Estimates for ideal, clean interfaces

Ni(001) on Mo2N(100) (anti-anatase structure) was studied in estimated r²SCAN+rVV10 (remark: this method has passed no lab check, and failed one on pairs that react), where its work of interfacial separation per unit area equals 3.86 J m⁻². tetragonal BaNb<sub>4</sub>O<sub>6</sub>(001) on top of orthorhombic Y<sub>3</sub>Ge<sub>5</sub>(001) was studied in estimated r²SCAN+rVV10, where its interface separation energy equals 1.18 J m⁻². Within estimated r²SCAN+rVV10, cubic Ag(100) on top of orthorhombic Cr<sub>3</sub>C<sub>2</sub>(100) is found to have an interface separation energy of 2.79 J m⁻². tetragonal FeNi(101) on top of orthorhombic Cu<sub>3</sub>Al(021) was studied in estimated r²SCAN+rVV10, where its interface separation energy equals 3.66 J m⁻².